# Neural-network predictions for materials that may not exist (not calculations)

Calculations on a BeAu contact to Ge(111) with ML-r2SCAN with HSE06 band edges (remark: this method failed a lab check) yield an electron barrier of 0.71 eV.